Estimated by a model fitted to DFT

crystal  functional  remark  work of separation [J/m²]
P63/mmc SrAgP(0001) on F-43m GaSb(111)A  estimated r2SCAN+rVV10  -  1.48
VN(100) [Fm-3m]/InPS4(100) [I-4]  estimated r2SCAN+rVV10  this method failed a lab check: work of separation  0.54
Hf3Te2(001) [I4/mmm]/Hf2Si(101) [I4/mcm]  estimated r2SCAN+rVV10  -  1.17
Ga4GeO8(001) [C2/m]/Sr3As4(110) [Fdd2]  estimated r2SCAN+rVV10  -  1.19